1. Fm-3m Xe(111) on Fm-3m LiBr(100): ML-r2SCAN+rVV10 with HSE06 band edges conduction band offset ΔEc (positive if lower in LiBr) 0.00 eV
2. Cu₃Au(100)/tetragonal YSi₂(103) stack: ML-r2SCAN+rVV10 closest atomic contact across the interface 2.28 Å
3. trigonal K₃H₂ (P3̄m1, No. 164): ML-r²SCAN interband ε2 at 0.75 eV 1.63
4. monoclinic In₃Cu (P2/c, No. 13): ML-r²SCAN density of states at the Fermi level 0.352 per eV per atom
5. film of BaMg₂As₂(0001) on SiGe(110): ML-r2SCAN+rVV10 with HSE06 band edges conduction band offset ΔEc (positive if lower in SiGe) -0.16 eV
6. tetragonal Al₃MgBa (I4̄m2, No. 119): ML-r²SCAN N(EF) 0.342 per eV per atom
7. ZnAuF3 (Pmma), at 300 K: ML-r²SCAN % of heat-carrying phonon scattering from 4ph processes 16.0
8. monoclinic RuCdO₄ (P2/c, No. 13): ML-r2SCAN+U average volume per atom 12.2 Å^3/atom
9. Gd3GaO6 (Cmc21), at 300 K: ML-r²SCAN anharmonic phonon line width in % of frequency (heat-capacity-weighted average) 2.03
10. monoclinic Zn₁₁MgGe (C2/m, No. 12): ML-r²SCAN (remark: probably metallic, and in good metals electrons carry most of the heat) κ_min 0.705 W/(m·K)
11. YPuBr6 (Pma2): ML-r²SCAN F_vib including zero-point energy at 298 K -65 meV per atom
12. Ni8PdPt3Ir4O32 (Pmm2): ML-r²SCAN unsigned degree of spin polarisation at EF 13.9 %
13. LiCaCdGa2Ag6Pd5 (Cm): ML-r²SCAN elastic constant C33 134 GPa
14. tetragonal YZr₄Hf₂Sc (P4/mmm, No. 123): ML-r²SCAN average volume per atom 24.1 Å^3/atom
15. Ni3Au6Sn (C2/m): ML-r²SCAN atomisation energy per atom 3.74 eV/atom
16. orthorhombic WRh₄Ga₃Zn₆ (Pna2₁, No. 33): ML-r²SCAN atomisation energy per atom 3.69 eV/atom
17. tetragonal Ni₃Cu₂Sr₂₀ (I4/mmm, No. 139): ML-r²SCAN maximum plasma frequency 1.88 eV
18. hexagonal Ga₃Rh₂Sr₂ (P6/mmm, No. 191): ML-r²SCAN root-mean-square Fermi velocity 4.62 ×10⁵ m/s
19. Cr(110) on WSi2(101) (molybdenum disilicide structure): ML-r2SCAN+rVV10 (remark: this method failed a lab check) work of adhesion (capped at twice the metal surface energy) 4.26 J/m2
20. rhombohedral CrIn₂BiO₆ (R3, No. 146): ML-r2SCAN+U me* along c 0.98 mₑ
21. triclinic NiZr₂O₄ (P1̄, No. 2): ML-r²SCAN μ0M 0.006 T
22. Cr₅B₃(001)/Y₂Ti₂O₇(110) stack: ML-r2SCAN+rVV10 dipole-induced potential shift at the interface 1.24 eV
23. trigonal Fe₄CoGe₄Te₅Ru₂ (P3̄m1, No. 164): ML-r²SCAN max. atomic moment 2.62 μ_B
24. orthorhombic ordered In₁.₅Al₀.₅F₃ (Ccc2, No. 37): ML-r²SCAN me* along c 0.81 mₑ
25. Sr4TiAl (P4/mmm): ML-r²SCAN elastic anisotropy index Aᵁ 0.69
26. cubic SnIn₄Se₄ (Pa3̄, No. 205): ML-r2SCAN+rVV10 valence-band density-of-states effective mass 3.11 mₑ
27. Zn3In2N2Se2S (P21/c): ML-r²SCAN atomisation energy per atom 3.18 eV/atom
28. orthorhombic La₂SbTe (Imm2, No. 44): ML-r2SCAN+rVV10 mass per unit volume 6.33 g/cm^3
29. orthorhombic RhZn₂Au₂ (Pmmn, No. 59): ML-r²SCAN average volume per atom 15.5 Å^3/atom
30. orthorhombic Ga₂Ag₉Y₃ (Immm, No. 71): ML-r²SCAN interband ε2 at 5 eV 6.02
31. Y3Sc4Ga15Ge6Pt7 (P-3m1): ML-r²SCAN DOS(EF) (with SOC) 0.274 per eV per atom
32. trigonal CoLaSeO₆ (P312, No. 149): ML-r2SCAN+U polaron binding energy Ep (holes) 269 meV